# Estimates from a network trained on simulations for materials that may not exist (not first-principles results)

At the ML-r2SCAN+rVV10 level, Sr(O₂)F₂ (No. 12) shows a hole mass of 13.8 m_e.
According to ML-DFT-r2SCAN, a KGa₂W₆N₉(0 0 1) slab (No. 19) has a surface energy of 0.76 J/m2.
According to ML-r2SCAN with HSE06 band edges, the selenium vacancy in HfSe₂ (No. 227) (remark: further charges may be stable) has a transition level above valence band (+1/0) of 0.94 eV.
According to ML-DFT-r2SCAN, Sc₅Sn (No. 63) has a plasma frequency of 2.04 eV.
At the ML-r2SCAN+rVV10 with HSE06 band edges level, the PtTe(0001)/Sb₂Se₃(101) interface, coincidence cell 2 (remark: this method failed a lab check) shows an electron barrier of 0.32 eV.
According to ML-DFT-r2SCAN, a ZrRhSi(112̄0) slab (No. 189) has a work function of 3.90 eV.
At the ML-DFT-r2SCAN level, a Mg₁₅CaCd₈S₈Se₁₆(1 3 1̄) slab (No. 1) shows a surface energy of 0.50 J/m2.
At the ML-DFT-HSE06 level, Ga on Cu's site in Cu2CdSiTe2S2 (Fmm2) (remark: further charges may be stable) shows a transition level above valence band (+1/0) of 0.83 eV.
According to ML-DFT-r2SCAN, K3LuSb2O6 (Pnnm) has a formation energy of -2.15 eV/atom.
At the ML-r2SCAN+rVV10 level, an YRh₅Sn₂(0 1 0) slab (No. 71) shows a surface energy of 1.73 J/m2.
According to ML-r2SCAN+rVV10, amorphous Si56Ga37B7 oxide (remark: a learned potential made the glass) has a formation energy of -2.56 eV/atom.
At the ML-r2SCAN+rVV10 level, Bi₂Mo₂Ir₅O₁₉ (No. 55) shows a shear modulus of 81 GPa.
According to an ML model of a dielectric-dependent hybrid with spin–orbit coupling, the interface of β-In₀.₅Lu₁.₅O₃ with β-Ga₁.₂₅Al₀.₇₅O₃ on a (2̄01) β-Ir₁.₂₅In₀.₅Ga₀.₂₅O₃ substrate (remark: this method failed a lab check) has an electron barrier from the first layer into the second of -0.59 eV.
At the ML-DFT-r2SCAN level, Li in Ag at 650 K shows a free energy of segregation to grain boundaries of -0.09 eV.
According to ML-DFT-HSE06, a SbOF(1 0 0) slab (No. 76) (from the bulk band edges) has an ionization energy of 6.63 eV.
At the ML-DFT-r2SCAN level, HgN₇H₂O₆·3H₂O (No. 1) shows a static dielectric constant of 6.18.
According to ML-RPBE, the (10-10) surface of PdPtH (P-6m2) has an adsorption energy of O by RPBE of 1.09 eV.
At the ML-r2SCAN+rVV10 level, Ti₂WO₇ (No. 2) shows a hole mass of 3.6 m_e.
At the ML-DFT-HSE06 level, the tellurium vacancy in Ag₂CdSiTeSe₃ (No. 8) (remark: further charges may be stable) shows a transition level above valence band (0/-1) of 0.99 eV.
According to ML-DFT-r2SCAN, a Zn₇Ga₂(21̄1̄1) slab (No. 162) has a surface energy of 0.52 J/m2.
At the ML-r2SCAN+rVV10 level, the (110) surface of CaHgCd2Se4 (I-42m) shows a surface energy of 0.43 J/m2.
According to ML-r2SCAN with HSE06 band edges, HfGe in contact with ZnSe(001) (remark: this method failed a lab check) has an electron barrier of 0.93 eV.
At the ML-r2SCAN+rVV10 with HSE06 band edges level, the CaHBr(001)/GeSb₂Te₄(0001) interface shows a valence offset (film less substrate) of -2.72 eV.
According to ML-DFT-r2SCAN, Ta4CP4 (I4/m) has a predicted band gap of 0.00 eV.
At the ML-DFT-r2SCAN level, amorphous Co₈₃Hf₁₃W₄ (remark: a learned potential made the glass) shows a formation energy of 0.03 eV/atom.
At the ML-HSE06 with spin–orbit coupling level, the interface of Ga₀.₄₃₇₅Al₀.₅₆₂₅Sb with InAs on a (001) InAs₀.₂₅P₀.₇₅ substrate (remark: this method failed a lab check) shows a hole barrier from the first layer into the second of 0.48 eV.
According to ML-DFT-r2SCAN, Pt₅Cu₃ (No. 140) has a shear modulus of 68 GPa.
According to ML-DFT-r2SCAN, Mg₄PdIn₃ (No. 123) has a predicted band gap of 0.00 eV.
At the ML-DFT-r2SCAN level, ZrIn₂ (No. 141) shows a phonon-limited resistivity at 300 K of 23.8 μΩ cm.
According to ML-DFT-r2SCAN, a dilute As solute in Ti (No. 191) has a heat of solution from its element of -1.78 eV.
At the ML-r2SCAN+rVV10 level, Hg₃Y₂Se₅S (No. 146) shows a formation energy of -1.07 eV/atom.
At the ML-HSE06 with spin–orbit coupling level, the interface of Ga₀.₃₁₂₅In₀.₆₈₇₅As with Al₀.₀₆₂₅Ga₀.₉₃₇₅As₀.₀₆₂₅Sb₀.₉₃₇₅ on a (001) GaSb substrate (remark: this method failed a lab check) shows a hole barrier from the first layer into the second of -0.41 eV.